Learned estimates of DFT results for real and hypothetical materials (not first-principles results).

ML-DFT (r2SCAN) run on amorphous Sn60W17Bi15Hf8 oxide (remark: a learned potential made the glass) finished: static dielectric constant ε0 = 16
ML-r2SCAN+rVV10 run on Sc2MnAlBi (P21/m), Bi and Sc on each other's sites, charge: 0 finished: formation energy of a close antisite pair = 2.8 eV
ML-DFT (r2SCAN) run on PdPb2/CdSe(0001) Schottky contact finished: interfacial energy σ = 0.3 J/m^2
ML-r2SCAN+rVV10 run on YCd7Zn8SbTe7Se8 (R3m) finished: shear modulus = 18 GPa
an ML model of a learned potential run on a-As–Sb–Te–Se (23 at.% As, 5 at.% Sb, 19 at.% Te and 53 at.% Se) finished: density (d) = 4.7 g cm⁻³
ML-r2SCAN with hybrid band edges run on Zr0.7Hf0.3O1.22N0.52 on top of GaN (remark: a learned potential made the glass; this method failed a lab check) finished: electron tunneling barrier = 0.7 eV
ML-DFT (r2SCAN) run on Fr2AgBiF6 (I4/mmm) finished: average electron effective mass = 0.9 m_0
ML-hybrid DFT (HSE06) run on Sr3AlSnO5F3 (P3), (10-10) slab, from the bulk band edges finished: E_vac − E_VBM = 6.2 eV
ML-r2SCAN+rVV10 run on Na4Ac3PuS8 (R-3m) finished: average electron effective mass = 21 m_0
ML-r2SCAN with HSE06 band edges run on BaSnNbN3 (Cc), interstitial H (remark: further charges may be stable) finished: (+1/0) thermodynamic transition level above the valence band edge = 1.8 eV
ML-hybrid DFT (HSE06) run on BaK2CuV2O8 (P-1), (001) slab, from the bulk band edges finished: E_vac − E_VBM = 6.3 eV
ML-r2SCAN+rVV10 with HSE06 band edges run on Ga2AsP(001) [zincblende (100)] with an Y3Ge4(001) overlayer (remark: this method failed a lab check) finished: Schottky barrier Φn = 1.1 eV